{"formula": "Ga2Pt3Zn (01-12) surface", "sg": "#164", "xc": "ML-r2SCAN", "work function Φ [eV]": 4.87}
{"formula": "Be2Ge (111) surface", "sg": "#225", "xc": "ML-r2SCAN", "work function Φ [eV]": 3.97}